YSc3O6 [Ia-3, cubic], substitutional Mg impurity at the Sc site by ML-hybrid DFT (HSE06) (remark: further charges may be stable) → transition level above valence band (0/-1) 0.68 eV
NaAgZrS3 [Cmcm], Nb on Zr's site by ML-r2SCAN with HSE06 band edges (remark: further charges may be stable) → transition level above valence band (0/-1) 1.37 eV
Ga4As3P [P-43m], Ba on Ga's site by ML-r2SCAN with HSE06 band edges (remark: further charges may be stable) → transition level above valence band (0/-1) 0.36 eV
InAlTe3 [Cc, monoclinic], substitutional Cr impurity at the In site by ML-hybrid DFT (HSE06) (remark: further charges may be stable) → transition level above valence band (0/-1) 0.50 eV
stannite Cu2BeSnS4, Cu on the Be site by ML-hybrid DFT (HSE06) (remark: further charges may be stable) → transition level above valence band (0/-1) 0.31 eV
Li2CdZn3Ga2S8 [P1, triclinic], substitutional Co impurity at the Zn site by ML-r2SCAN with HSE06 band edges (remark: further charges may be stable) → transition level above valence band (0/-1) 3.08 eV
Zn7CdTe6S2 [C2/c], Te on Zn's site by ML-r2SCAN+rVV10 with HSE06 band edges (remark: further charges may be stable) → transition level above valence band (0/-1) 1.32 eV
CuMg2AlSe4 [I-42m, tetragonal], substitutional Li impurity at the Mg site by ML-r2SCAN+rVV10 with HSE06 band edges (remark: further charges may be stable) → transition level above valence band (0/-1) 0.72 eV
Mn2TeS [Cm, monoclinic], S on the Mn site by ML-r2SCAN+rVV10 with HSE06 band edges (remark: further charges may be stable) → transition level above valence band (0/-1) 1.00 eV
Ba3Pa2O8 [R-3m, rhombohedral], native O interstitial by ML-DD-RSH-CAM (remark: further charges may be stable) → transition level above valence band (0/-1) 3.02 eV
InHF2 [I4/mcm, tetragonal], native F interstitial by ML-r2SCAN with HSE06 band edges (remark: further charges may be stable) → transition level above valence band (0/-1) 0.92 eV
PtN2S2 [C2/m], C on N's site by ML-hybrid DFT (HSE06) (remark: further charges may be stable) → transition level above valence band (0/-1) 2.05 eV
GeO2 [P42/mnm, tetragonal], substitutional N impurity at the O site by ML-hybrid DFT (HSE06) (remark: further charges may be stable) → transition level above valence band (0/-1) 2.25 eV
SrAsSe3 [P21/c, monoclinic], substitutional P impurity at the Se site by ML-hybrid DFT (HSE06) (remark: further charges may be stable) → transition level above valence band (0/-1) 1.22 eV
HfZr2Ni4Sb4 [I-42m, tetragonal], Sb vacancy by ML-r2SCAN with HSE06 band edges (remark: further charges may be stable) → transition level above valence band (0/-1) 0.65 eV
Mn4SiO7 [P63, hexagonal], Mn vacancy by ML-r2SCAN with HSE06 band edges (remark: further charges may be stable) → transition level above valence band (0/-1) 1.04 eV
Tl2CuVSe4 [C2/c, monoclinic], Tl vacancy by ML-DD-RSH-CAM (remark: further charges may be stable) → transition level above valence band (0/-1) 0.10 eV
Mg3V2O8 [R-3m], Al on Mg's site by ML-r2SCAN with HSE06 band edges (remark: further charges may be stable) → transition level above valence band (0/-1) 4.67 eV
Y16Bi15CrO48 [P1], In on Y's site by ML-r2SCAN with HSE06 band edges (remark: further charges may be stable) → transition level above valence band (0/-1) 3.07 eV
NdPaO4 [R-3m], Mg on Pa's site by ML-r2SCAN with HSE06 band edges (remark: further charges may be stable; 4f levels left out) → transition level above valence band (0/-1) 0.95 eV
CuHgSeBr [Pmma, orthorhombic], interstitial H atom by ML-hybrid DFT (HSE06) (remark: further charges may be stable) → transition level above valence band (0/-1) 1.10 eV
Nb2Pd3Se8 [Pbam, orthorhombic], substitutional F impurity at the Se site by ML-r2SCAN with HSE06 band edges (remark: further charges may be stable) → transition level above valence band (0/-1) 1.03 eV
ZnSiAs2 [I-42d, tetragonal], substitutional Al impurity at the Si site by ML-r2SCAN with HSE06 band edges (remark: further charges may be stable) → transition level above valence band (0/-1) 0.03 eV
Be2GeSiAs4 [I-4, tetragonal], substitutional P impurity at the Si site by ML-r2SCAN with HSE06 band edges (remark: further charges may be stable) → transition level above valence band (0/-1) 1.40 eV
Al2Mo3O12 [Pbcn], Mn on Mo's site by ML-r2SCAN with HSE06 band edges (remark: further charges may be stable) → transition level above valence band (0/-1) 2.99 eV
Li2MgSc2TiS7 [P-1, triclinic], Sc vacancy by ML-DD-RSH-CAM (remark: further charges may be stable) → transition level above valence band (0/-1) 0.86 eV
Sn3N4 [Fd-3m, cubic], substitutional vanadium impurity at the Sn site by ML-hybrid DFT (HSE06) (remark: further charges may be stable) → transition level above valence band (0/-1) 1.58 eV
AlTaO4 [C2/m], In on Al's site by ML-r2SCAN with HSE06 band edges (remark: further charges may be stable) → transition level above valence band (0/-1) 5.46 eV
Ba2YGaTe5 [Cmc21, orthorhombic], substitutional Fe impurity at the Ga site by ML-hybrid DFT (HSE06) (remark: further charges may be stable) → transition level above valence band (0/-1) 0.52 eV
BaTiF6 [R-3m, rhombohedral], substitutional Al impurity at the Ti site by ML-r2SCAN with HSE06 band edges (remark: further charges may be stable) → transition level above valence band (0/-1) 2.63 eV
Pb4ZrTi3O12 [I4mm, tetragonal], substitutional Al impurity at the Ti site by ML-r2SCAN with HSE06 band edges (remark: further charges may be stable) → transition level above valence band (0/-1) 0.19 eV
HfMg8ReAg2Hg3S15 [P1], Fe on Mg's site by ML-r2SCAN+rVV10 with HSE06 band edges (remark: further charges may be stable) → transition level above valence band (0/-1) 1.71 eV